According to ML-r2SCAN meta-GGA, a (2-1-12)-oriented CoS6Ti3 surface [P31m, No. 157] has a surface energy of 0.5 J/m2.

At the ML-HSE06 hybrid DFT level, Nb(Zr) in calcium zirconium oxide [Pnma, No. 62] (remark: further charges may be stable) shows a transition level above valence band (+1/0) of 4.4 eV.

At the ML-r2SCAN+rVV10 level, a (021)-oriented Br2CdO2Sn2 surface [C2/m, No. 12] shows an ionization energy of 5.8 eV.

At the ML-r2SCAN meta-GGA level, Pt/Cd2SeTe(110) shows an interface energy of 0.6 J/m².

At the ML-r2SCAN meta-GGA level, Sc3Si5/diamond(111) shows an interface energy of 2.7 J/m².

At the ML-HSE06 hybrid DFT level, FeP2 [P21/c] shows an electronic permittivity of 16.

According to ML-r2SCAN meta-GGA, a (021)-oriented CaIr3Sb2 surface [C2221, No. 20] has a work function of 4.0 eV.

At the ML-r2SCAN+U and HSE06 level, O32Sr31Zn [Pm-3m, No. 221] shows an electronic permittivity of 3.3.

At the ML-r2SCAN meta-GGA level, the (210) surface of Fe2BaO [Fm-3m] shows a surface energy of 0.5 J/m2.

According to ML-r2SCAN+rVV10, WS2(0001) covered by NaInSe2(01-12), fit 2 (remark: this method failed a lab check) has a work of separation of 0.2 J/m².

At the ML-HSE06 + SOC level, the In0.25Ga0.75As0.1875Sb0.8125/In0.8125Al0.1875As0.5625P0.4375 heterojunction, pseudomorphic on GaSb(001) (remark: this method failed a lab check) shows a hole barrier from the first layer into the second of 0.7 eV.

At the ML-r2SCAN meta-GGA level, ScSe2 [C2/m, No. 12] (temperature: 300) shows a mean lattice thermal conductivity with one isotope of each element at 300 K by the Boltzmann equation in r2SCAN of 5 W/(m K).